Rough figures, taken from calculations and perturbed at random

Q: What does approximate HSE06 give for a complex of B in place of one Si atom and a F_i interstitial in low quartz (SiO2) (remark: B_Si–F_i can rearrange into a lower defect; F_i can rearrange into a lower defect)?
A: The fixed-charge binding energy (q = -1) is 0.59 eV.

Task: estimate the approximate HSE06 result for C substituting for O in the first coordination shell of F on the O sublattice in β-Ga2O3 [C2/m] (remark: the host may rearrange around C_O–F_O(+3); the host may rearrange around C_O(+2)).
Answer: binding energy (positive if they attract) (C_O(+2) + F_O(+1) → C_O–F_O(+3)) -0.36 eV

Task: estimate the approximate HSE06 result for substitutional W on the Hf site next to a vacancy on the Hf sublattice in HfZrO4 [Pc] (an ordered alloy) (remark: the host may rearrange around W_Hf–v_Hf(+1); W_Hf–v_Hf can rearrange into a lower defect; a level of W_Hf–v_Hf may be missing).
Answer: E(+1/-2) − E_VBM 1.78 eV

Task: estimate the approximate HSE06 result for the Ga_Zr-Hf_Zr complex in monoclinic ZrO2 (remark: the host may rearrange around Ga_Zr–Hf_Zr(+1); the host may rearrange around Ga_Zr(+1)).
Answer: fixed-charge binding energy (q = +1) -0.07 eV